Surrogate-model predictions

A C_O-Fe_Ga pair in β-gallium sesquioxide was studied in surrogate HSE06 hybrid DFT, where its association energy for C_O (q = +4) + Fe_Ga (q = 0) ⇌ (C_O-Fe_Ga) (q = +4) (positive means attraction) equals -0.02 eV.